Output of a DFT surrogate (not simulated directly).

ML-r2SCAN+U+rVV10 run on Rb3V2Br9 [No. 96] finished: mh (∥ ab) = 5.9 m_e
ML-r2SCAN+rVV10 run on Fr2SnCl6 [No. 164] finished: mh (∥ ab) = 3.3 m_e